Machine-learning estimates, not calculations

With estimated r²SCAN+rVV10, we obtain for Fm-3m LiF(100) on I41/amd Mg2NF(001) a work of separation of 1.3 J/m^2.
Calculations on Fd-3m YPt2(110) on P-62m TaN(10-11) with estimated r²SCAN+rVV10 yield a work of separation of 3 J/m^2.
With estimated r²SCAN+rVV10, we obtain for Pm-3m FeRh(110) on I4/mmm HfH2(101) a work of separation of 3.1 J/m^2.
Calculations on a PbTe(100)/BiGaO₃(100) stack with estimated r²SCAN+rVV10 yield a work of separation of 0.5 J/m^2.